Estimated by a model fitted to DFT

crystal & theory & work of separation [J m-2] \\
\hline
hexagonal Ru(10$\bar{1}$1) on top of hexagonal Ta$_2$GaC(0001) & estimated r2SCAN+rVV10 & 6.05 \\